Neural-network predictions for possibly hypothetical materials (not simulated directly).

When silicon zirconium oxynitride glass (Zr/(Si+Zr) = 0.32, N/(N+O) = 0.55) is calculated with ML-r2SCAN with HSE06's shift (remark: a learned potential made the glass; this method failed a lab check), the predicted optical band gap (Tauc) is 3.64 eV. We ran ML-r2SCAN with HSE06's shift on silicon yttrium aluminum oxynitride glass (Y/(Si+Y+Al) = 0.14, Al/(Si+Y+Al) = 0.08, N/(N+O) = 0.23) (remark: a learned potential made the glass; this method failed a lab check) and found that its predicted optical band gap (Tauc) is 5.36 eV.